At the ML-r²SCAN+rVV10 with HSE06 band edges level, ZnGa₂O₄(100) with a Nb(110) overlayer (remark: this method failed a lab check) shows a Schottky barrier to the conduction band of 0.4 eV.
According to ML-r²SCAN+rVV10 with HSE06 band edges, hexagonal BN(0001) with a NbAs₂(201̄) overlayer (remark: this method failed a lab check) has a Schottky barrier to the conduction band of 3.6 eV.
According to ML-r²SCAN+rVV10 with HSE06 band edges, Cmcm Hf3AlN(001) on I-4 ZnAl2Te4(100) (remark: this method failed a lab check) has a Schottky barrier to the conduction band of 1.3 eV.
According to ML-r²SCAN+rVV10 with HSE06 band edges, CaO(100) with a CoSi(100) overlayer (remark: this method failed a lab check) has a Schottky barrier to the conduction band of 2.2 eV.